# Values estimated by a neural network for materials that may not exist

We ran ML-DFT (r2SCAN) on orthorhombic ScZrZnSi (scandium zirconium zinc silicide) (space group Pmmm, No. 47) and found that its interband ε2 (1.25 eV) is 22.7.
When orthorhombic Sc6Pd5As (scandium palladium arsenide) (space group Immm, No. 71) is calculated with ML-DFT (r2SCAN), the permittivity at 633 nm (ε1) is -3.2.
We ran ML-DFT (r2SCAN) on EuW6Se8 (space group R-3) and found that its absorption of a small sphere in water (700 to 1350 nm) is 2.00 μm²/μm³.
When cubic PbSiO3 (space group Pm-3m, No. 221) is calculated with ML-DFT (r2SCAN), the predicted least direct gap slope with log volume is -6.29 eV.
When orthorhombic InNaTeS (space group I212121, No. 24) is calculated with ML-r2SCAN+rVV10, the distance to the next valence band is 0.309 eV.
We ran ML-r2SCAN+rVV10 on monoclinic Ga2CdCa6Na4As8 (space group Cc, No. 9) and found that its Young's modulus is 68 GPa.
We ran ML-r2SCAN+rVV10 on orthorhombic intermetallic Ba4Zn8InNi (space group Cmmm, No. 65) and found that its elastic constant (C66) is 12.9 GPa.
We ran ML-hybrid DFT (HSE06) on tetragonal HgI2 (mercury iodide) (space group P42/nmc, No. 137) and found that its birefringence is 0.046.
We ran ML-r2SCAN+rVV10 and r2SCAN on triclinic Se4I2O15 (space group P1, No. 1) and found that its largest harvesting figure is 1.95 GPa.
When RbSb3O5 (space group P21/c) is calculated with ML-r2SCAN+SOC, the conduction spin splitting coefficient α is 0.0000 eV Å.
When orthorhombic AgNa2SbCl6 (space group P212121, No. 19) is calculated with ML-r2SCAN+rVV10, the predicted band gap with spin-orbit coupling is 2.75 eV.
When Na2LaNd3Mn2O8 (space group P1) is calculated with ML-r2SCAN+U, the distance to the next valence band of its spin is 0.135 eV.
We ran ML-DFT (r2SCAN) on tetragonal intermetallic Mg2Zn2Sn (space group P4/mbm, No. 127) and found that its states at Fermi level with spin-orbit coupling is 0.308 per eV per atom.
When CaSb2F8 (space group C2/c) is calculated with ML-hybrid DFT (HSE06), the electronic polarisability is 13.5 Å³ per formula unit.
When tetragonal intermetallic FeAu5Ag2 (space group I4/mmm, No. 139) is calculated with ML-DFT (r2SCAN), the predicted band gap with spin-orbit coupling is 0.00 eV.
We ran ML-DFT (r2SCAN) on rhombohedral Cu3Fe2GaY2O14 (space group R-3m, No. 166) and found that its spin polarisation at Fermi level is 82 %.